{"compound": "hexagonal hafnium(IV) nitride", "space_group": "P63/m, hexagonal", "system": "Mn incorporated on the Hf sublattice", "method": "an ML model of the study of a defect (r2SCAN, against HSE06's band edges)", "remark": "further charges may be stable", "defect formation enthalpy at mid-gap EF under the growth conditions most favourable to the defect [eV]": 2.21}